Crystal  Space group  System  Theory  Remark  Result
MgZrO3 (magnesium zirconium oxide)  #148  -  ML-r²SCAN shifted to the HSE06 gap  -  refractive index perpendicular to the c axis at 589 nm 1.99
ZnBe7Si7Sb9P7  #2  -  ML-r²SCAN  -  phonon band centre 290 cm^-1
junction between Al0.75Ga0.25Sb and In0.8125Al0.1875P (substrate: InAs(001))  -  -  ML-HSE06 + spin-orbit coupling  -  estimated bandgap of In0.8125Al0.1875P 1.18 eV
Li3CuCl4  I-42m  -  ML-r²SCAN+rVV10  -  ΔE to next CB 1.60 eV
La3YO6 (lanthanum yttrium oxide)  #148  Zr_La defect  ML-r²SCAN with HSE06 band edges  further charges may be stable  (0/-) defect level below the bottom of the conduction band 0.25 eV
Ba24VMo7O48  P1  -  ML-r²SCAN  -  volume 17.0 Å³/atom
SnSr2Te2Se2  #35  -  ML-r²SCAN+rVV10  -  largest phonon band gap 19 cm^-1
CaSrMgP2 (calcium strontium magnesium phosphide)  #36  -  ML-r²SCAN+rVV10 and r²SCAN  -  maximum energy harvesting figure of merit 4.92 GPa